Learned estimates of DFT results.

compound & theory & remark & work of separation W$_{sep}$ without relaxation [J/m2] \\
\hline
a-Al$_{2}$O$_{3}$ with a Ca overlayer & ML-DFT-r2SCAN & a learned potential made the glass & 2.82 \\
a-Al$_{2}$O$_{3}$ with an InLa overlayer & ML-DFT-r2SCAN & a learned potential made the glass & 2.33 \\
a-SiO$_{2}$ with a crystalline IrRu overlayer & ML-DFT-r2SCAN & a learned potential made the glass & 0.61 \\
a-HfSiO$_{4}$ with a crystalline Nb$_{3}$HfC$_{4}$ overlayer, interfacial oxygen 2 nm⁻² & ML-DFT-r2SCAN & a learned potential made the glass & 2.06 \\
GaPb on amorphous HfSiO4 & ML-DFT-r2SCAN & a learned potential made the glass & 0.19 \\
crystalline Ta3LuN4 on amorphous SiO2 & ML-DFT-r2SCAN & a learned potential made the glass & 0.82 \\
a-HfSiO$_{4}$ with a crystalline Ni$_{3}$W overlayer & ML-DFT-r2SCAN & a learned potential made the glass & 1.47 \\
a-Al$_{2}$O$_{3}$ with an AuMo overlayer & ML-DFT-r2SCAN & a learned potential made the glass & 0.87 \\
a-HfO$_{2}$ with a largely disordered Pd overlayer & ML-DFT-r2SCAN & a learned potential made the glass & 1.21 \\
a-Al$_{2}$O$_{3}$ with a La overlayer & ML-DFT-r2SCAN & a learned potential made the glass & 3.19 \\
a-ZrO$_{2}$ with a WHf overlayer, interfacial oxygen 7 nm⁻² & ML-DFT-r2SCAN & a learned potential made the glass & 3.57 \\
a-ZrO$_{2}$ with a TaZr overlayer & ML-DFT-r2SCAN & a learned potential made the glass & 3.96 \\
a-HfSiO$_{4}$ with a Bi$_{3}$Ga overlayer & ML-DFT-r2SCAN & a learned potential made the glass & 0.21 \\
crystalline W3Ir on amorphous HfSiO4 with 7 O/nm² between them & ML-DFT-r2SCAN & a learned potential made the glass & 1.07 \\
a-Al$_{2}$O$_{3}$ with a crystalline AuMo overlayer, interfacial oxygen 4.5 nm⁻² & ML-DFT-r2SCAN & a learned potential made the glass & 1.94 \\
a-ZrO$_{2}$ with an Au$_{3}$Ba overlayer, interfacial oxygen 2 nm⁻² & ML-DFT-r2SCAN & a learned potential made the glass & 2.05 \\
largely disordered PbPd on amorphous Al2O3 & ML-DFT-r2SCAN & a learned potential made the glass & 0.35 \\
a-Al$_{2}$O$_{3}$ with a V$_{3}$Si overlayer, interfacial oxygen 4.5 nm⁻² & ML-DFT-r2SCAN & a learned potential made the glass & 2.36 \\
a-ZrO$_{2}$ with a crystalline HfTl overlayer, interfacial oxygen 2 nm⁻² & ML-DFT-r2SCAN & a learned potential made the glass & 3.62 \\
a-HfO$_{2}$ with a crystalline Sn$_{3}$Ni overlayer, interfacial oxygen 7 nm⁻² & ML-DFT-r2SCAN & a learned potential made the glass & 2.51 \\
a-Al$_{2}$O$_{3}$ with a Nb$_{3}$Ta overlayer & ML-DFT-r2SCAN & a learned potential made the glass & 2.92 \\
a-ZrO$_{2}$ with a TaMg overlayer & ML-DFT-r2SCAN & a learned potential made the glass & 2.15 \\
largely disordered CdHf on amorphous HfSiO4 & ML-DFT-r2SCAN & a learned potential made the glass & 2.01 \\
Pt3Y on amorphous SiO2 & ML-DFT-r2SCAN & a learned potential made the glass & 1.16 \\
a-Al$_{2}$O$_{3}$ with a Cd$_{3}$Ta overlayer & ML-DFT-r2SCAN & a learned potential made the glass & 0.67 \\
a-Al$_{2}$O$_{3}$ with a crystalline Y$_{3}$Al overlayer & ML-DFT-r2SCAN & a learned potential made the glass & 4.01 \\
a-ZrO$_{2}$ with a crystalline NbVN$_{2}$ overlayer, interfacial oxygen 2 nm⁻² & ML-DFT-r2SCAN & a learned potential made the glass & 3.36 \\
a-HfSiO$_{4}$ with a crystalline W$_{3}$HfN$_{4}$ overlayer & ML-DFT-r2SCAN & a learned potential made the glass & 0.91 \\
Be3Hf on amorphous ZrO2 & ML-DFT-r2SCAN & a learned potential made the glass & 3.79 \\
a-Al$_{2}$O$_{3}$ with an IrTl overlayer, interfacial oxygen 4.5 nm⁻² & ML-DFT-r2SCAN & a learned potential made the glass & 1.59 \\
a-ZrO$_{2}$ with a largely disordered WCd overlayer & ML-DFT-r2SCAN & a learned potential made the glass & 1.73 \\
a-SiO$_{2}$ with a largely disordered Zr$_{3}$Ca overlayer & ML-DFT-r2SCAN & a learned potential made the glass & 3.67 \\